Calculated results with some random noise added

| formula | symmetry | system | theory | remark | result |
|---|---|---|---|---|---|
| β-Si3N4 | - | Au interstitial in the +1 charge state | approximate HSE06 | - | migration barrier (along [0 0 1]) 0.42 eV |
| orthorhombic Si2N2O | - | 0 state of Zn in interstitial configuration | approximate HSE06 | - | migration barrier (along [0 0 1]) 0.29 eV |
| AlAs | F-43m | Mo on interstitial sites with charge 0, zinc-blende | approximate r2SCAN | At the highest saddle the closed shell isn't the lowest electronic state; If the spin changes on the way, to 4 unpaired electrons, the barrier in r2SCAN could be as low as 2.25 eV; If the spin changes on the way, to 4 unpaired electrons, the barrier in HSE06 could be as low as 2.22 eV; If the spin changes on the way, to 2 unpaired electrons, the barrier in r2SCAN in the smaller cell could be as low as 2.72 eV | energy barrier for diffusion (excluding formation) (in all three dimensions) 3.24 eV |
| C | - | +1 state of interstitial Hf atoms, diamond-cubic, unpaired electrons: 1 | approximate HSE06 | In r2SCAN a form with the displaced host atom further from the guest, or the host further rearranged, lies up to 1.2 eV below the lowest compact form | migration barrier (in all three dimensions) 2.15 eV |
| Y2O3 | Ia-3 | vacancy-assisted Ti on Y sites (with V_Y) in the -2 charge state, bixbyite | approximate r2SCAN | - | migration enthalpy (in all three dimensions) 3.05 eV |
| TiO2 | I41/amd | vacancy-mediated Hf diffusion, anatase, on Ti's site, paired with a vacancy of Ti, charge -4 | approximate HSE06 | The r2SCAN search in 216 sites also met a path whose top is at only about 2.3 eV | energy barrier for diffusion (excluding formation) (within the (1 0 -1) plane) 3.14 eV |
| ZnS | F-43m | Ge on interstitial sites with charge 0, zinc-blende | approximate HSE06 | - | hopping barrier for long-range diffusion (in all three dimensions) 0.54 eV |
| CdTe | F-43m | P_Te–V_Te complex, q = +1, zinc-blende | approximate r2SCAN | - | migration energy (in all three dimensions) 2.07 eV |